Neural-network predictions

compound	symmetry	system	method	remark	result
strontium manganite (110) (Pm-3m)/Bi2MoO6(110) (Pca2_1) interface	-	-	ML-r2SCAN+rVV10 with HSE06 band edges	-	valence band offset ΔEv (positive if lower in the substrate) 0.01 eV
amorphous Al60B40 oxide	-	-	ML-r2SCAN+rVV10	a learned potential made the glass	dens. 2.69 g/cm3
In	I4/mmm	dilute Rh solute	ML-r²SCAN	-	enthalpy of solution from the pure element -0.12 eV
Ni6Fe2Zn2Al3Nb	P1, triclinic	-	ML-r²SCAN	-	modulus of rigidity 62 GPa
diamond(100)–yttrium monosulfide interface	-	-	ML-r²SCAN	-	specific interface energy γi 3.87 J/m2
ordered Ta0.4Nb0.6Re	P4/mmm, tetragonal	(105)-oriented surface	ML-r²SCAN	-	surface formation energy 3.28 J/m2
InScF4	C2/c, monoclinic	-	ML-r²SCAN	-	me* 1.35 m_0
Re solute in Al at 800 K	-	-	ML-r²SCAN	-	Gibbs free energy of grain boundary segregation -0.29 eV